Learned estimates of DFT results (not calculations):

CsTbS2 [R-3m] by ML-r2SCAN+rVV10 (remark: 4f moments left out) => magnetic moment 0.000 μ_B/atom
NaTi2TaC2O2 [R-3m, no. 166] by ML-r2SCAN meta-GGA => magnetic moment 0.000 μ_B/atom
Sn4Mo7SeO32 [P1, no. 1] by ML-r2SCANh => magnetic moment 0.000 μ_B/atom
Ga8Te [I4/mmm] by ML-r2SCAN meta-GGA => magnetic moment 0.000 μ_B/atom
Tl3In3SnS8 [Cc, no. 9] by ML-r2SCAN+rVV10 => magnetic moment 0.000 μ_B/atom
Mn7(HPO4)4(PO4)2 [P-1, no. 2] by ML-r2SCAN+U => magnetic moment 0.001 μ_B/atom
CoAl3O6 [R3, no. 146] by ML-HSE06 hybrid DFT => magnetic moment 0.000 μ_B/atom
Co4Ge [I4/m, no. 87] by ML-r2SCAN meta-GGA => magnetic moment 1.383 μ_B/atom
Rb3Pb2CoF9 [P-3m1, no. 164] by ML-r2SCAN+U => magnetic moment 0.001 μ_B/atom
NdPa2O6 [P-3m1, no. 164] by ML-HSE06 hybrid DFT (remark: 4f moments left out) => magnetic moment 0.067 μ_B/atom
Zn13Ir2Pd [Pmmn, no. 59] by ML-r2SCAN meta-GGA => magnetic moment 0.000 μ_B/atom
Sr2Zn2PSeSBr [Pc] by ML-r2SCAN meta-GGA => magnetic moment 0.000 μ_B/atom